In<sub>0.375</sub>Ga<sub>0.625</sub>P/AlAs heterostructure on a (110) GaAs<sub>0.25</sub>P<sub>0.75</sub> substrate by ML-HSE06 + spin-orbit coupling (remark: this method failed a lab check) → electron barrier from In<sub>0.375</sub>Ga<sub>0.625</sub>P into AlAs -0.35 eV
In<sub>0.375</sub>Ga<sub>0.625</sub>As<sub>0.8125</sub>P<sub>0.1875</sub>/AlP heterostructure on a (001) GaAs substrate by ML-HSE06 + spin-orbit coupling (remark: this method failed a lab check) → electron barrier from In<sub>0.375</sub>Ga<sub>0.625</sub>As<sub>0.8125</sub>P<sub>0.1875</sub> into AlP -0.10 eV
In<sub>0.625</sub>Al<sub>0.375</sub>P/In<sub>0.375</sub>Ga<sub>0.625</sub>As heterostructure on a (110) In<sub>0.3125</sub>Ga<sub>0.6875</sub>As substrate by ML-HSE06 + spin-orbit coupling (remark: this method failed a lab check) → electron barrier from In<sub>0.625</sub>Al<sub>0.375</sub>P into In<sub>0.375</sub>Ga<sub>0.625</sub>As -0.68 eV
InAs<sub>0.4375</sub>P<sub>0.5625</sub>/Zn<sub>0.0625</sub>Mg<sub>0.9375</sub>Se heterostructure on a (001) InP substrate by ML-HSE06 + spin-orbit coupling (remark: this method failed a lab check) → electron barrier from InAs<sub>0.4375</sub>P<sub>0.5625</sub> into Zn<sub>0.0625</sub>Mg<sub>0.9375</sub>Se 0.93 eV
Al<sub>0.9375</sub>Ga<sub>0.0625</sub>As<sub>0.125</sub>Sb<sub>0.875</sub>/In<sub>0.5</sub>Al<sub>0.5</sub>As heterostructure on a (001) InAs substrate by ML-HSE06 + spin-orbit coupling (remark: this method failed a lab check) → electron barrier from Al<sub>0.9375</sub>Ga<sub>0.0625</sub>As<sub>0.125</sub>Sb<sub>0.875</sub> into In<sub>0.5</sub>Al<sub>0.5</sub>As -0.74 eV
Zn<sub>0.75</sub>Mg<sub>0.25</sub>Se<sub>0.25</sub>Te<sub>0.75</sub>/ZnTe heterostructure on a (110) GaSb substrate by ML-HSE06 + spin-orbit coupling (remark: this method failed a lab check) → electron barrier from Zn<sub>0.75</sub>Mg<sub>0.25</sub>Se<sub>0.25</sub>Te<sub>0.75</sub> into ZnTe 0.35 eV
In<sub>0.1875</sub>Ga<sub>0.8125</sub>As<sub>0.625</sub>P<sub>0.125</sub>Sb<sub>0.25</sub>/In<sub>0.5</sub>Ga<sub>0.5</sub>As heterostructure on a (001) GaAs substrate by ML-HSE06 + spin-orbit coupling (remark: this method failed a lab check) → electron barrier from In<sub>0.1875</sub>Ga<sub>0.8125</sub>As<sub>0.625</sub>P<sub>0.125</sub>Sb<sub>0.25</sub> into In<sub>0.5</sub>Ga<sub>0.5</sub>As -0.31 eV
In<sub>0.5</sub>Ga<sub>0.5</sub>As/In<sub>0.3125</sub>Al<sub>0.6875</sub>As heterostructure on a (001) GaAs substrate by ML-HSE06 + spin-orbit coupling (remark: this method failed a lab check) → electron barrier from In<sub>0.5</sub>Ga<sub>0.5</sub>As into In<sub>0.3125</sub>Al<sub>0.6875</sub>As 0.59 eV
Al<sub>0.875</sub>Ga<sub>0.125</sub>As/AlAs<sub>0.5625</sub>P<sub>0.4375</sub> heterostructure on a (001) InAs substrate by ML-HSE06 + spin-orbit coupling (remark: this method failed a lab check) → electron barrier from Al<sub>0.875</sub>Ga<sub>0.125</sub>As into AlAs<sub>0.5625</sub>P<sub>0.4375</sub> -0.18 eV
InP/In<sub>0.5</sub>Ga<sub>0.5</sub>As<sub>0.8125</sub>P<sub>0.1875</sub> heterostructure on a (001) ZnTe substrate by ML-HSE06 + spin-orbit coupling (remark: this method failed a lab check) → electron barrier from InP into In<sub>0.5</sub>Ga<sub>0.5</sub>As<sub>0.8125</sub>P<sub>0.1875</sub> -0.26 eV
In0.5Ga0.5As0.1875P0.8125/MgS on GaAs(110) by ML-HSE06 + spin-orbit coupling (remark: this method failed a lab check) → electron barrier from In<sub>0.5</sub>Ga<sub>0.5</sub>As<sub>0.1875</sub>P<sub>0.8125</sub> into MgS 0.52 eV
In<sub>0.25</sub>Ga<sub>0.75</sub>As<sub>0.0625</sub>Sb<sub>0.9375</sub>/GaP<sub>0.0625</sub>Sb<sub>0.9375</sub> heterostructure on a (110) GaSb substrate by ML-HSE06 + spin-orbit coupling (remark: this method failed a lab check) → electron barrier from In<sub>0.25</sub>Ga<sub>0.75</sub>As<sub>0.0625</sub>Sb<sub>0.9375</sub> into GaP<sub>0.0625</sub>Sb<sub>0.9375</sub> 0.02 eV
Ge/AlAs<sub>0.125</sub>Sb<sub>0.875</sub> heterostructure on a (001) InP substrate by ML-HSE06 + spin-orbit coupling (remark: this method failed a lab check) → electron barrier from Ge into AlAs<sub>0.125</sub>Sb<sub>0.875</sub> 0.56 eV
AlAs<sub>0.5625</sub>P<sub>0.4375</sub>/In<sub>0.75</sub>Al<sub>0.25</sub>As heterostructure on a (001) GaAs substrate by ML-HSE06 + spin-orbit coupling (remark: this method failed a lab check) → electron barrier from AlAs<sub>0.5625</sub>P<sub>0.4375</sub> into In<sub>0.75</sub>Al<sub>0.25</sub>As -0.16 eV
In<sub>0.8125</sub>Ga<sub>0.1875</sub>As<sub>0.8125</sub>Sb<sub>0.1875</sub>/In<sub>0.1875</sub>Al<sub>0.375</sub>Ga<sub>0.4375</sub>As heterostructure on a (110) GaAs substrate by ML-HSE06 + spin-orbit coupling (remark: this method failed a lab check) → electron barrier from In<sub>0.8125</sub>Ga<sub>0.1875</sub>As<sub>0.8125</sub>Sb<sub>0.1875</sub> into In<sub>0.1875</sub>Al<sub>0.375</sub>Ga<sub>0.4375</sub>As 0.72 eV
In<sub>0.3125</sub>Al<sub>0.0625</sub>Ga<sub>0.625</sub>As/Hg<sub>0.3125</sub>Zn<sub>0.6875</sub>S heterostructure on a (110) Ge substrate by ML-HSE06 + spin-orbit coupling (remark: this method failed a lab check) → electron barrier from In<sub>0.3125</sub>Al<sub>0.0625</sub>Ga<sub>0.625</sub>As into Hg<sub>0.3125</sub>Zn<sub>0.6875</sub>S -0.33 eV